1. UBaRbO₄ (I4mm): ML-r²SCAN+U distance to the next conduction band of its spin 0.04 eV
2. PdMgCuF₆ (P4₂nm): ML-DFT-r2SCAN distance to the next conduction band of its spin 0.02 eV
3. UFeNaO₆ (P2₁/c): ML-r²SCAN+U distance to the next conduction band of its spin 0.01 eV
4. YCeO2S (P3m1): ML-DFT-r2SCAN distance to the next conduction band of its spin 0.13 eV
5. InCrNa₂Rb₄F₁₂ (Cm): ML-r²SCAN+U distance to the next conduction band of its spin 0.23 eV
6. ZrCuCsSeS₂ (Cmcm): ML-r²SCAN+rVV10 distance to the next conduction band of its spin 0.04 eV
7. IrAgCsCl₆ (P312): ML-r²SCAN+U+rVV10 distance to the next conduction band of its spin 2.43 eV
8. W₂Ni₂KO₁₀H₃ (C2/m): ML-r²SCAN+U distance to the next conduction band of its spin 0.01 eV
9. NbCu₂GdZn₂O₈ (I4/mcm): ML-DFT-r2SCAN distance to the next conduction band of its spin 0.04 eV
10. MnNiF₄ (P2/m): ML-r²SCAN+U+rVV10 distance to the next conduction band of its spin 0.22 eV
11. Mn₄ScO₈ (C2/m): ML-r²SCAN+U distance to the next conduction band of its spin 0.34 eV
12. CdV₂SrAs₈O₂₄ (C2/c): ML-r²SCAN+U distance to the next conduction band of its spin 0.00 eV